Estimated by a model fitted to DFT

## C [Fd-3m], In on C's site next to interstitial O
ML-estimated HSE06 results
pair binding energy (neutral pair from neutral constituents, > 0 is attractive): 1.83 eV

## 4H-SiC, complex formed by a F interstitial defect and a C monovacancy
surrogate HSE06 results
pair binding energy (V(C)^+ + F(i)^+ -> (V(C)-F(i))^2+, > 0 is attractive): 3.11 eV